These calculated values have been blurred a little, so none is exact.

Evaluating the (-/2-) CTL below the CBM for the indium–vacancy pair in diamond-cubic Ge (No. 227) with approximate HSE06 gives about 0.6 eV.
For a pair made of fluorine in an interstitial position and germanium on the zirconium site in m-ZrO2 (remark: Ge_Zr–F_i(+2) can rearrange into a lower defect; Ge_Zr–F_i can rearrange into a lower defect; the host may rearrange around Ge_Zr–F_i(+2)), the (2+/0) CTL below the CBM at the approximate HSE06 level of theory is about 4.6 eV.
With exchange and correlation described by approximate HSE06, the (+/0) CTL below the CBM for a selenium substitutional in diamond cubic Si (No. 227) is -0.2 eV.
For a pair made of hydrogen in an interstitial position and nitrogen on the carbon site in 4H-SiC, the (2+/0) CTL below the CBM at the approximate HSE06 level of theory is 1.8 eV.
For N vacancy in wurtzite AlN (P63mc), approximate HSE06 gives the (0/-) CTL below the CBM as 0.60 eV.
Modelling S on O's site next to interstitial Cu in monoclinic HfO2 (P21/c) (remark: a level of S_O–Cu_i may be missing) with approximate HSE06, one finds that the (2+/+) CTL below the CBM is 3.46 eV.
What does approximate HSE06 give for the (+/0) CTL below the CBM of Si on Al's site next to a vacancy of N in wurtzite AlN (P63mc)? about 1.96 eV.
Modelling a pair made of a missing tellurium atom and indium on the cadmium site in sphalerite-type CdTe with approximate HSE06, one finds that the (3+/+) CTL below the CBM is about 0.98 eV.
The value we adopt for the approximate HSE06 (6-/7-) CTL below the CBM of a pair made of tantalum on the hafnium site and magnesium on the hafnium site in polar orthorhombic HfO2 (No. 29) (remark: some electrons of Mg_Hf–Ta_Hf(-6) may be the host's own; Mg_Hf–Ta_Hf(-6) may not be converged; some electrons of Mg_Hf–Ta_Hf(-7) may be the host's own; Mg_Hf–Ta_Hf(-7) may not be converged) is 0.16 eV.
Method: approximate HSE06; property: (0/2-) CTL below the CBM; structure: a pair made of a nitrogen self-interstitial and hafnium on the aluminum site in wurtzite AlN; value: 1.2 eV.
This section concerns a pair made of tungsten on the hafnium site and carbon on the oxygen site in monoclinic HfO2 (No. 14) (remark: some electrons of C_O–W_Hf(-4) may be the host's own; C_O–W_Hf can rearrange into a lower defect), whose (3-/4-) CTL below the CBM in approximate HSE06 is -0.15 eV.
The approximate HSE06 (-/3-) CTL below the CBM for a pair made of a missing oxygen atom and lanthanum on the hafnium site in o-HfO2 (No. 29) is 0.4 eV.
